Machine-learning estimates, not calculations

At the ML-r²SCAN level, As migration by the vacancy mechanism in Si (Fd-3m) (diamond-cubic, on Si's site, paired with a vacancy of Si, charge +1) shows a migration barrier of 1.29 eV. According to ML-predicted HSE, the Si-Y pair (Si_Ti–Y_Ti) in anatase (TiO2) (remark: shallow levels aren't counted) has a transition level above valence band (+1/0) of 1.02 eV. According to ML-predicted HSE, the F-S pair (F_O–S_O) in HfO2 (Pca21) (remark: shallow levels aren't counted) has a transition level above valence band (-1/-3) of 5.82 eV. At the estimated HSE level, the Te-Zn pair (Te_C–Zn_C) in 3C-SiC shows a binding energy (positive if they attract) (Te_C(+2) + Zn_C(-2) → Te_C–Zn_C(0)) of 1.6 eV. According to estimated r²SCAN, Ca_i migration in bulk 2H-WSe2 (P63/mmc) (q=+2) has a migration barrier of 1.45 eV. According to estimated HSE, Zn-vacancy-assisted migration of Zn-site Lu in ZnTe (q=-1) has a migration barrier of 1.49 eV. At the estimated HSE level, Ge on Ga's site next to Mn on Ga's site in wurtzite GaN (P63mc) shows a binding energy (positive if they attract) (Fermi level at mid-gap) of 0.52 eV. According to ML-HSE, the Fe-Ti pair (Fe_Al–Ti_Al) in α-Al2O3 (remark: shallow levels aren't counted) has a transition level below conduction band (+2/+1) of 7.42 eV. According to surrogate HSE, N-vacancy-assisted migration of N-site Cl in hexagonal BN (P63/mmc) (q=+3) has a migration barrier of 5.26 eV. According to surrogate HSE, the Al-Fe pair (Al_Ga–Fe_Ga) in β-Ga2O3 has a binding energy (positive if they attract) (Al_Ga(0) + Fe_Ga(+1) → Al_Ga–Fe_Ga(+1)) of 0.03 eV. According to surrogate r²SCAN, Zn_i migration in β-Si3N4 (P63/m) (q=0) has a migration barrier of 0.09 eV. At the surrogate HSE level, the Cu-N pair (Cu_i–N_i) in alpha-quartz SiO2 shows a binding energy (positive if they attract) (Cu_i(-1) + N_i(-1) → Cu_i–N_i(-2)) of -0.1 eV. According to surrogate HSE, In on Zr's site next to Sr on Zr's site in monoclinic ZrO2 (P21/c) (remark: shallow levels aren't counted) has a transition level above valence band (0/-1) of 0.74 eV. According to surrogate HSE, the Na-Si pair (Na_Ga–Si_As) in GaAs has a binding energy (positive if they attract) (between neutral defects) of 0.64 eV. According to ML-r²SCAN, In_i migration in ZnSe (q=+3) has a migration barrier of 1.28 eV. According to ML-predicted HSE, In on Zn's site next to Sc on Zn's site in wurtzite ZnO (P63mc) has a binding energy (positive if they attract) (In_Zn(+1) + Sc_Zn(+1) → In_Zn–Sc_Zn(+2)) of -0.45 eV. According to estimated HSE, Pd_i migration in hexagonal La2O3 (P-3m1) (q=+4) has a migration barrier of 1.87 eV. According to ML-estimated HSE, the Sc-Se pair (Sc_Mo–Se_S) in molybdenite (MoS2) (P63/mmc) has a binding energy (positive if they attract) (Sc_Mo(-2) + Se_S(0) → Sc_Mo–Se_S(-2)) of -0.02 eV. At the ML-predicted r²SCAN level, Ti_i migration in zinc-blende BAs (F-43m) (q=+2) shows a migration barrier of 2.73 eV. According to estimated HSE, the Co-O pair (Co_i–O_i) in cubic In2O3 (remark: shallow levels aren't counted) has a transition level above valence band (+3/+2) of 0.66 eV. At the ML-estimated HSE level, a vacancy of Ga next to interstitial Mn in zinc-blende GaP (F-43m) (remark: shallow levels aren't counted) shows a transition level above valence band (-1/-2) of 1.51 eV. According to surrogate r²SCAN, Mo_i migration in CdTe (q=+3) has a migration barrier of 1.28 eV. According to ML-predicted HSE, the Zr-H pair (Zr_La–H_i) in rhombohedral AlLaO3 has a binding energy (positive if they attract) (Fermi level at mid-gap) of 0.31 eV. According to ML-predicted HSE, the Fe-Na pair (Fe_C–Na_i) in diamond (C) has a binding energy (positive if they attract) (Fe_C(-1) + Na_i(+1) + e⁻ → Fe_C–Na_i(-1)) of 2.44 eV.